Machine-learning estimates, not calculations

Formula; Theory; Remark; Interfacial work of separation [J m-2]
Pm-3m Pd3Sn(111) on Pm-3m FeCo(110); surrogate r2SCAN+rVV10; -; 3.44
Y (0001)/Al-terminated Ta₂AlC (0001); surrogate r2SCAN+rVV10; this method has passed no lab check, and failed one on pairs that react; 2.96
Pm-3m ZrRh3(111) on P-31m SrSb2O6(11-20); surrogate r2SCAN+rVV10; this method failed a lab check: work of separation; 2.94
P63/mmc PtSb(10-10) on P63/mmc AuSn(10-11); surrogate r2SCAN+rVV10; -; 1.25